Pb5(AsO4)2(SO4)S in Pm by ML-r2SCAN shifted to the HSE06 gap => onset of direct absorption at 1 per μm 4.1 eV
Rb₂SnCdCl₆ in R3̄, rhombohedral by ML-r2SCAN+rVV10 => hole density of states mass 2.2 m_e